Surrogate-model predictions:

Crystal & Symmetry & Case & Functional & Remark & Result \\
\hline
Zn4Se3Te & R3m & neutral Zn vacancy, Zn-rich & ML-r2SCAN meta-GGA & - & formation energy 2.18 eV \\
MgTi3O6 & Ia-3 & neutral Mg vacancy, Mg-rich & ML-r2SCAN meta-GGA & - & formation energy 2.38 eV \\
amorphous Sb79Mg21 oxide & - & - & ML-r2SCAN meta-GGA & a learned potential made the glass & formation energy -2.01 eV/atom \\
Nb$_6$C$_5$ contact to β-Ga$_2$O$_3$(001) & - & - & ML-r2SCAN meta-GGA & - & interface energy 1.01 J/m² \\
amorphous As25Ge15Te33Si27 & - & - & an ML model of a learned potential & - & density 4.50 g/cm³ \\
amorphous Co58Ta42 oxynitride with 63% N & - & - & ML-r²SCAN with HSE06's shift & a learned potential made the glass; this method failed a lab check & estimated Tauc gap 2.91 eV \\
Pnma Co2Si(100) on Cmcm NaAlF4(010) & - & - & ML-r²SCAN+rVV10 with HSE06 band edges & this method failed a lab check & electron barrier 2.45 eV \\
tetragonal SrRh$_4$Co$_8$(101) slab & I4/mmm, No. 139 & - & ML-r2SCAN meta-GGA & - & surface energy 1.77 J/m2 \\
monoclinic Ba$_3$P$_2$ & C2/m, No. 12 & - & ML-HSE06 hybrid DFT & - & electronic permittivity 7.18 \\
ZnCdSe (Zn content 18.75%)/ZnCdTe (Zn content 75%) interface on InP(001) & - & - & ML-HSE06+SOC & this method failed a lab check & hole barrier from the first layer into the second -0.99 eV \\
triclinic C$_{22}$H$_{18}$CoN$_2$O$_{10}$ & P-1, No. 2 & - & ML-r²SCAN+rVV10 & - & mean electron effective mass 5.9 m_e \\
trigonal CaScGa$_3$O$_7$ & P-31m, No. 162 & - & ML-HSE06 hybrid DFT & - & estimated band gap 4.91 eV \\
hexagonal CaPb$_2$P$_2$ & P6$_3$/mmc, No. 194 & - & ML-r²SCAN+rVV10 & - & mean electron effective mass 0.31 m_e \\
CuZn contact to H-terminated diamond(001) & - & - & ML-r²SCAN with HSE06 band edges & this method failed a lab check & electron barrier 4.91 eV \\
W(110) on SrO(110) (rock salt structure) & - & - & ML-r²SCAN+rVV10 & this method failed a lab check & work of separation 1.76 J/m² \\
trigonal Ca$_3$OBr$_6$ & P-3, No. 147 & - & ML-r2SCAN meta-GGA & - & electronic permittivity 3.10 \\
BaNIrGe2 & I-4m2 & - & ML-r2SCAN meta-GGA & - & shear modulus 46.3 GPa \\
triclinic Bi$_3$SbO$_7$ & P-1, No. 2 & $\mathrm{H_{i}}$, optimal growth conditions for forming the defect & ML-r²SCAN with HSE06 band edges & further charges may be stable & formation energy with Fermi level in mid gap 0.34 eV \\
tetragonal Ca$_3$Ge$_2$O$_7$ & I4/mmm, No. 139 & - & ML-r²SCAN+rVV10 & - & formation energy -2.71 eV/atom \\
TiPt8 on GaAs(001) & - & - & ML-r²SCAN with HSE06 band edges & this method failed a lab check & electron barrier 0.67 eV \\
a-Ga$_{0.03}$Si$_{0.07}$Sb$_{0.27}$Se$_{0.63}$ & - & - & an ML model of a learned potential & - & density 4.70 g/cm³ \\
HgCdSe (Hg content 50%)/CdMgSe (Cd content 12.5%) interface on InP(001) & - & - & ML-HSE06+SOC & this method failed a lab check & electron barrier from the first layer into the second 1.62 eV \\
t-ZrO$_2$(001)/InGa$_3$N$_4$(010) [wurtzite (11-20)] interface & - & - & ML-r²SCAN+rVV10 with HSE06 band edges & - & valence offset (film less substrate) -2.11 eV \\
triclinic K$_2$Ba$_2$ZnGa$_2$Sb$_2$O$_{10}$ & P-1, No. 2 & - & ML-r2SCAN meta-GGA & - & mean electron effective mass 1.30 m_e \\